Estimated by a model fitted to DFT

{"formula": "P6/mmm ScB2(0001) on C2/m Nb6C5(11-1)", "xc": "ML-estimated r²SCAN+rVV10", "interface separation energy [J/m²]": 4.65}
{"formula": "film of Cmcm FeAl6(001) on P63/m Nb3S4(10-10)", "xc": "ML-estimated r²SCAN+rVV10", "interface separation energy [J/m²]": 1.9}
{"formula": "P63/mmc PtSb(10-11) on P-3m1 PtTe2(0001)", "xc": "ML-estimated r²SCAN+rVV10", "interface separation energy [J/m²]": 0.96}
{"formula": "film of Fm-3m Ni(110) on P21/m TaS3(10-2)", "xc": "ML-estimated r²SCAN+rVV10", "interface separation energy [J/m²]": 2.19}
{"formula": "film of Fd-3m ZrMo2(111) on Fm-3m LuS(100)", "xc": "ML-estimated r²SCAN+rVV10", "interface separation energy [J/m²]": 2.41}
{"formula": "film of P4/mmm BaNb4O6(001) on P42/mnm FeF2(001)", "xc": "ML-estimated r²SCAN+rVV10", "remark": "this method failed a lab check: work of separation", "interface separation energy [J/m²]": 1.42}
{"formula": "Au(001) on a Pd2Si(10−11) (Fe2P type) substrate", "xc": "ML-estimated r²SCAN+rVV10", "remark": "this method has passed no lab check, and failed one on pairs that react", "work of interfacial separation per unit area [J/m²]": 2.49}
{"formula": "film of P4/nmm SnO(001) on R-3m Ca2PI(10-14)", "xc": "ML-estimated r²SCAN+rVV10", "interface separation energy [J/m²]": 0.31}
{"formula": "film of Fm-3m Al(110) on P6422 TaSi2(10-10)", "xc": "ML-estimated r²SCAN+rVV10", "interface separation energy [J/m²]": 3.43}
{"formula": "film of R3m NiS(11-20) on Cmcm CaTi2O4(021)", "xc": "ML-estimated r²SCAN+rVV10", "interface separation energy [J/m²]": 3.26}
{"formula": "Na(110) on a RhSi(001) (FeSi type) substrate", "xc": "ML-estimated r²SCAN+rVV10", "remark": "this method has passed no lab check, and failed one on pairs that react", "work of interfacial separation per unit area [J/m²]": 1.46}
{"formula": "film of P4/nmm ZrSiSe(001) on F-43m AlSb(110)", "xc": "ML-estimated r²SCAN+rVV10", "remark": "this method failed a lab check: work of separation", "interface separation energy [J/m²]": 0.2}
{"formula": "Sb(0001) on Ti2N(111) (anti-rutile structure)", "xc": "ML-estimated r²SCAN+rVV10", "remark": "this method has passed no lab check, and failed one on pairs that react", "work of interfacial separation per unit area [J/m²]": 1.47}
{"formula": "film of P63/mmc MnSb(10-11) on Fd-3m Ge(110)", "xc": "ML-estimated r²SCAN+rVV10", "remark": "this method failed a lab check: work of separation", "interface separation energy [J/m²]": 1.74}
{"formula": "film of Cmcm SrSn(010) on P63/mmc Co(10-10)", "xc": "ML-estimated r²SCAN+rVV10", "interface separation energy [J/m²]": 1.67}
{"formula": "film of Pm-3m Fe4N(111) on P6/mmm LaZn5(0001)", "xc": "ML-estimated r²SCAN+rVV10", "interface separation energy [J/m²]": 3.45}
{"formula": "Ca(001) on a Sr-ended SrSnO3(010) (orthorhombic perovskite type) substrate", "xc": "ML-estimated r²SCAN+rVV10", "remark": "this method failed a lab check: a work of adhesion's change between two substrates", "work of interfacial separation per unit area [J/m²]": 1.05}
{"formula": "film of I4/mmm Gd2BiO2(001) on Cmcm BaPd(010)", "xc": "ML-estimated r²SCAN+rVV10", "interface separation energy [J/m²]": 1.44}
{"formula": "film of P42/mnm IrO2(110) on P4/nmm LiOH(001)", "xc": "ML-estimated r²SCAN+rVV10", "remark": "this method failed a lab check: work of separation", "interface separation energy [J/m²]": 0.5}
{"formula": "film of Cmcm CsCuO(110) on R-3c TeO3(10-11)", "xc": "ML-estimated r²SCAN+rVV10", "interface separation energy [J/m²]": 0.98}
{"formula": "Ce(111) on a B-ended ScB2(0001) (aluminium diboride type) substrate", "xc": "ML-estimated r²SCAN+rVV10", "remark": "this method has passed no lab check, and failed one on pairs that react", "work of interfacial separation per unit area [J/m²]": 5.7}
{"formula": "film of Pnma Nb2C(100) on I41/amd YSi2(101)", "xc": "ML-estimated r²SCAN+rVV10", "interface separation energy [J/m²]": 3.57}
{"formula": "film of Fm-3m Au(111) on C2/m CuAl(11-2)", "xc": "ML-estimated r²SCAN+rVV10", "interface separation energy [J/m²]": 2.68}
{"formula": "film of Cmcm TiSi2(010) on P21/c NdS2(010)", "xc": "ML-estimated r²SCAN+rVV10", "remark": "this method failed a lab check: work of separation", "interface separation energy [J/m²]": 1.9}